Neural-network predictions.

[ML-r2SCAN+rVV10 with HSE06 band edges] tetragonal Pd4S (110) contact on cubic RbHgF3 (100) (remark: this method failed a lab check): n-SBH = 0.5 eV
[ML-r2SCAN+rVV10 with HSE06 band edges] monoclinic ZrTe3 (001) contact on tetragonal Ba3In2O6 (001) (remark: this method failed a lab check): n-SBH = 1.3 eV